Surrogate-model predictions for known or invented materials (not simulated directly)

Zn4Ti4Hf7SiO28 [P1] by ML-DFT (r2SCAN) => predicted E_gap 3.40 eV
P6/mmm BaAg5(10-10) on I4/mmm Pr2O2Te(102) by ML-r2SCAN+rVV10 with HSE06 band edges (remark: this method failed a lab check; 4f levels left out) => ΦBn 1.06 eV
Sm3Te4 [I-43d] by ML-r2SCAN, quasi-harmonic to first order => mean linear thermal expansion coefficient at 300 K from r2SCAN 20.4 10⁻⁶/K
Sn-terminated SrSnO3(010)–TiN(001) interface by ML-r2SCAN+rVV10 (remark: this method failed a lab check) => work of separation (WoS) 2.52 J m-2
AcAlRuPtAu3O10 [P-3m1] by ML-DFT (r2SCAN) => intraband plasma frequency 1.06 eV
Ti3Mo4C7 [R3], (01-12) slab by ML-DFT (LDA) => WF 4.37 eV
Sc3IrSi3 [Pnma] by ML-DFT (r2SCAN) => incompressibility 130 GPa
Fm-3m MgS(100) on Fm-3m CoSi2(111) by ML-r2SCAN+rVV10 (remark: this method failed a lab check) => work of interfacial separation 0.79 J m-2
amorphous Al81Y10P5Si4 oxide by ML-r2SCAN+rVV10 (remark: a learned potential made the glass) => density 3.33 g/cc
Fr3CsV2O7 [P3] by ML-DFT (r2SCAN) => incompressibility 25.3 GPa
Hf3TiO8 [P2_1/c] by ML-hybrid DFT (HSE06) => predicted E_gap 4.68 eV
Tl2MnMgTe4 [Fddd] by ML-r2SCAN+rVV10 and PBEsol+U => static dielectric constant κ 24.0